# Estimates from a network trained on simulations for materials that may not exist (not calculations)

ML-r²SCAN+rVV10 run on orthorhombic Zn2SnO4(001) [spinel (100)]/cubic ZnSe2(100) junction, coincidence cell 2 finished: interface dipole = -0.53 eV
ML-DFT-r2SCAN run on CuGeSb2 [#164] finished: hydrostatic bulk modulus = 66 GPa